A fitted model's guesses

We ran ML-DFT-r2SCAN on Al in Pt at 500 K and found that its grain-boundary segregation free energy ΔG<sub>seg</sub> is -0.03 eV. We ran ML-DFT-r2SCAN on Hg in Ag at 500 K and found that its grain-boundary segregation free energy ΔG<sub>seg</sub> is -0.14 eV.